Cd₀.₆₈₇₅Mg₀.₃₁₂₅Te/Hg₀.₃₇₅Cd₀.₆₂₅S₀.₃₁₂₅Te₀.₆₈₇₅ heterojunction, strained to CdTe (110) | ML-HSE06+SOC (remark: this method failed a lab check) | VBO (Cd₀.₆₈₇₅Mg₀.₃₁₂₅Te − Hg₀.₃₇₅Cd₀.₆₂₅S₀.₃₁₂₅Te₀.₆₈₇₅) -0.27 eV
Lu2OsIr3 (P63/mmc), (10-16) surface | ML-r²SCAN+rVV10 | surface energy σ 2.62 J m⁻²
Zr₂Sc₉Tc (Pmm2, no. 25) | ML-DFT (r2SCAN) | predicted VBM–CBM gap 0.00 eV
amorphous germanium-arsenic-selenium-sulfur (7 at.% Ge, 11 at.% As, 67 at.% Se and 15 at.% S) | ML-r²SCAN with HSE06's shift (remark: a learned potential made the glass; this method failed a lab check) | predicted Tauc bandgap E_g 1.67 eV
Cs₁₀BiAsO₈Br₄ (010) (Imm2, no. 44) | ML-DFT (r2SCAN) | surface energy σ 0.18 J m⁻²
Ir₅C₂ (C2/c, no. 15) | ML-DFT (r2SCAN) | Drude plasma frequency 4.29 eV
Zn₃CuHg₂As₁₂ (P1, no. 1) | ML-r²SCAN+rVV10, quasi-harmonic to first order | average linear CTE at 300 K (r2SCAN) 8.6 ppm/K
Na₃F₂ (R-3m, no. 166) | ML-DFT (r2SCAN) | Drude plasma frequency 3.79 eV
Co₄Ga₃Ge (10-11) (R3, no. 146) | ML-RPBE | RPBE adsorption energy of H₂O -0.34 eV
amorphous Si69Mo31 oxynitride with 14% N | ML-DFT (r2SCAN) (remark: a learned potential made the glass) | static dielectric constant 6.70
Zn₃(FeO₃)₂ (011) (Pnnm, no. 58) | ML-DFT (r2SCAN) | valence band maximum below the vacuum level 5.37 eV
C₁₀H₁₈O₄Sn₂ (P-1, no. 2) | ML-r²SCAN+rVV10 | electron effective mass 2.64 m_e